Properties predicted by machine learning for real and hypothetical materials

VRu6Ga (P4/mmm) | ML-r2SCAN | intraband plasma frequency: 4.8 eV
tetragonal Ba7 La12 Pt1 (I4̄m2) | ML-r2SCAN | intraband plasma frequency: 1.3 eV